Estimates, from a fitted model

For each compound: ML-estimated Debye temperature [K]; ML-estimated formation enthalpy [eV/atom]
RbGe2Bi9Se16, 168 -0.39
NbErZr, 208 -0.05
TiMn0.6P12O1.4 (No. 15), 398 -0.48
Cs0.25K0.75Br (Fm-3m), 149 -2.04
Ce4Bi11O22, 255 -1.98
Sc3ZnTe, 337 -0.78
Mg3Cu2Fe2O5Se2, 389 -1.72
Ti0.08Y0.92, 232 -0.07
FeSb, 315 -0.08
Ba3Ta, 102 0.19
Er3Si5, 390 -0.67
OCo2Bi2, 175 -0.31
HfAsCe, 225 -1.11
Na3Ni2Sb0.95Ru0.05O6, 516 -1.71
BaIn3Pb (I-4m2), 154 -0.41
LuAgAs2, 239 -0.73
La(RhGe)2, 314 -0.92
Al5AuCuFeMnNi, 376 -0.37
Zn0.02Mg1.98Ba2P3, 305 -1.11
BaRu2P2, 322 -0.98
KB5.4999O0.1701, 853 -0.28
Ba0.92Pt4Sb6.1Sn5.9 (No. 204), 230 -0.52
CuSb, 241 -0.03
Sb3Ru, 269 -0.23